Estimated by a model fitted to DFT

zinc-blende ZnTe, Al on interstitial sites carrying total charge 0 / estimated r2SCAN / migration barrier 1.02 eV
fluorite CaF2, Na on Ca's site next to Re on Ca's site / surrogate HSE06 (remark: shallow levels aren't counted) / position of the +2/+1 level above the VBM 3.06 eV
quartz-type GeO2, one In atom in place of a host Ge atom as a nearest neighbour of a single Sc atom replacing Ge / surrogate HSE06 / neutral complex dissociation energy 1.05 eV
wurtzite GaN (P63mc), Ga vacancy beside a K_Ga substitution / estimated HSE06 / pair binding energy for a Fermi level at the valence band's top 2.89 eV
2H-MoS2 (P63/mmc), Nb on Mo's site next to Te on S's site / estimated HSE06 / neutral-state association energy 0 eV
α-Al2O3, In_Al-Li_i pair / surrogate HSE06 / binding energy (positive if they attract) (between neutral defects) 1.04 eV
alpha-quartz SiO2, Al on Si's site next to interstitial Cr / ML-predicted HSE06 / energy released by the reaction Al_Si(-1) + Cr_i(+2) → Al_Si–Cr_i(+1) 2.9 eV
4H-SiC, Sn atom occupying a C site next to Ta substituting for C / estimated HSE06 (remark: shallow levels aren't counted) / +3/+2 thermodynamic level (from VBM) 0.18 eV
hafnon, HfSiO4, complex of the Ni interstitial and an extra Na atom between lattice sites at nearest-neighbour separation / ML-predicted HSE06 (remark: shallow levels aren't counted) / (+2/+1) level measured from the valence band maximum 3.07 eV
zinc-blende InP (F-43m), Be_In substitutional defect directly beside one Ti atom in place of a host In atom / ML-estimated HSE06 / binding energy with pair and constituents neutral 1.29 eV
wurtzite AlN, substitutional Zn on the Al site in the first coordination shell of interstitial N / surrogate HSE06 / association energy for Zn_Al(-1) + N_i(0) → Zn_Al–N_i(-1) 0.32 eV
ferroelectric orthorhombic HfO2, Ca_Hf-Li_i pair / estimated HSE06 / energy released by the reaction Ca_Hf(0) + Li_i(+1) → Ca_Hf–Li_i(+1) 0.36 eV
silicon, first-neighbour pair formed by Cr at an interstitial site and Ag substituting for Si / ML-HSE06 (remark: shallow levels aren't counted) / ε(+1/0) measured down from the conduction band edge 0.73 eV
zinc-blende GaP (F-43m), interstitial lithium beside hafnium substituting for gallium / surrogate HSE06 / complex binding energy with E_F at mid-gap -0.3 eV
BN (F-43m), complex of hafnium substituting for boron and a V_N vacancy / ML-predicted HSE06 (remark: shallow levels aren't counted) / location of ε(-1/-2) above the valence band edge 5.21 eV
Y3Al5O12 (Ia-3d), Cl interstitial with charge +3, garnet / estimated r2SCAN / migration enthalpy 1.54 eV